Approximate values from a learned model for materials that may not exist (not calculations):

| Crystal | Space group | Case | Method | Remark | Result |
|---|---|---|---|---|---|
| Ca4C3S | R3m | - | ML-r²SCAN+rVV10 | - | average linear thermal expansivity at T = 300 K 12.9 ppm/K |
| YPO4 | I41/a | (112) surface, from the bulk band edges | ML-HSE06 | - | VBM depth below vacuum 8.89 eV |
| LiGa5S8 | P-4 | - | ML-HSE06 | - | estimated electronic band gap 3.17 eV |
| BaAgScTe₂Se | Cmcm | Ag diffusing interstitially, ion charge: 1, path: the easiest | ML-HSE06 on a learned potential's paths | - | migration barrier 0.41 eV |
| a-Si₂₃.₁B₈.₇Al₆.₁O₄₉.₇N₁₂.₄ | - | - | ML-r²SCAN+rVV10 | a learned potential made the glass | E_form -2.46 eV/atom |
| RuO₂(110) contact to 1L-MoSe₂ | - | - | ML-r²SCAN+rVV10 with HSE06 band edges | this method failed a lab check | Ec − EF at the interface 1.40 eV |
| Tl on c-BN(001) | - | - | ML-r2SCAN | - | interfacial energy γ 5.07 J m-2 |
| Tm₂BiIn₅(201) | Pbam | - | ML-r2SCAN | - | electron work function 3.97 eV |
| amorphous Fe64Zr28P8 oxide | - | - | ML-r²SCAN+rVV10 | a learned potential made the glass | E-modulus 101 GPa |
| ThOSe | P4/nmm | Nb on Th's site | ML-HSE06 | further charges may be stable | (1-/0) defect level above the top of the valence band 1.19 eV |
| Mn₂Al₂V₃GaCo₂₈ | I-4 | - | ML-r2SCAN | - | G 86 GPa |
| SnSe(010) (Cmcm) covered by InGaO₃(11-20) (P6₃/mmc) | - | - | ML-r²SCAN+rVV10 with HSE06 band edges | - | valence-band offset (film minus the substrate) -2.98 eV |
| Tl₆Ge₂Ir₄O₂₁(110) | Fd-3m | - | ML-r2SCAN | - | electron work function 5.73 eV |
| a-Hf-Sc-Ti-O (cation ratio Hf:Sc:Ti = 62:24:14) | - | - | ML-r2SCAN | a learned potential made the glass | DC dielectric constant 20.7 |
| amorphous Zn63Ge31La6 oxide | - | - | ML-r²SCAN+rVV10 | a learned potential made the glass | gravimetric density 5.24 g/cm³ |
| In0.875Ga0.125As0.8125P0.1875/InAs0.625P0.375 on In0.875Al0.125As(001) | - | - | ML-HSE06 with spin–orbit coupling | this method failed a lab check | conduction-band offset (second layer minus the first layer) 0.09 eV |
| Na₂CaSbH | P4/mmm | - | ML-r2SCAN | - | r2SCAN high-frequency relative permittivity 7.30 |
| amorphous Al35Mo25Si24Hf16 oxynitride with 9% N | - | - | ML-r²SCAN+rVV10 | a learned potential made the glass | gravimetric density 4.67 g/cm³ |
| CsZn4As2P | R-3m | - | ML-HSE06 | - | estimated electronic band gap 0.61 eV |
| NbMnFeCo | Imm2 | - | ML-r2SCAN | - | estimated electronic band gap 0.00 eV |
| InAg₃SnSeS₄ | Cc | - | ML-r2SCAN | - | hole effective mass mh* 0.93 m₀ |
| BaYAgTe₃ | Cmcm | Zr substitutional on Y, growth conditions most conducive to defect formation | ML-r²SCAN+rVV10 with HSE06 band edges | further charges may be stable | defect formation energy at mid-gap 0.60 eV |
| CaZrO₃–K₀.₅Na₀.₅Ta₀.₇₅Nb₀.₂₅O₃ heterointerface grown on PbSnO₃(001) | - | - | an ML model of a dielectric-dependent hybrid with spin–orbit coupling | this method failed a lab check | valence-band offset (first layer minus the second layer) -0.54 eV |
| Tb₂Os₂Al | Immm | - | ML-r2SCAN | - | average linear thermal expansivity at T = 300 K 8.2 ppm/K |